ML estimates for real and hypothetical materials:

MgCd7S8 in F-43m was studied in ML-r2SCAN+rVV10, where its B equals 63 GPa.

tetragonal Ba3Ge4As6 in I-4 was studied in ML-r2SCAN+rVV10, where its hole DOS mass mdh equals 0.94 m_e.

Within ML-r2SCAN meta-GGA, tetragonal MgGaPt2Y in P4/nmm is found to have a mean interband ε″ (800–2500 nm) of 40.1.

tetragonal AuNiCa2O4 in P4/mmm was studied in ML-r2SCAN meta-GGA, where its formation energy with SOC equals -1.86 eV atom⁻¹.

monoclinic Pt10GaInY8 in C2/m was studied in ML-r2SCAN meta-GGA, where its second-order elastic constant C11 equals 165 GPa.

Within ML-r2SCAN meta-GGA, tetragonal NiMnYGe2 in I-4m2 is found to have a Js of 0.566 T.

Within ML-r2SCAN meta-GGA, tetragonal AgRhTi2C in P4/mmm is found to have an intensity reflection coefficient at 550 nm of 49.2 %.

Within ML-r2SCAN meta-GGA, the (013) facet of monoclinic MgSbO2Cl in P2_1/m is found to have an estimated band gap at the surface of 3.35 eV.